According to ML-r²SCAN, Hf2Au/silicon (111) has an interfacial energy σ of 0.33 J m⁻².
According to ML-r²SCAN, Ba4GeN4 (P21/c) has an effective hole mass of 2.81 m_0.
At the ML-r²SCAN, quasi-harmonic to first order level, La2MgS (Pna21) shows an average linear CTE at 300 K (r2SCAN) of 12.0 ppm/°C.
At the ML-r²SCAN level, the (31-3) surface of Hf6Sb2N (C2/m) shows a surface energy γ of 1.56 J m⁻².
According to ML-r²SCAN, La3Cu2Au2Si4 (R3m, #160) has a room-temperature resistivity of 46.1 μΩ cm.
According to an ML model of a dielectric-dependent hybrid with spin–orbit coupling, β-Al1.25In0.5Ga0.25O3/β-Ga2O3 on β-AlIn0.25Ga0.75O3(−201) (remark: this method failed a lab check) has a conduction-band offset (β-Ga2O3 minus β-Al1.25In0.5Ga0.25O3) of -0.62 eV.
According to ML-r²SCAN, Mo2MgZn (Fm-3m) has a modulus of rigidity of 55 GPa.
According to ML-RPBE, BaAgAl(011) (Amm2, #38) has an E_ad of H using RPBE of -0.45 eV.